Surrogate-model predictions

formula; theory; work of separation [J/m²]
CuTe(001) (Pmmn) on Hf₃Te₂(001) (I4/mmm); ML-r2SCAN+rVV10; 0.3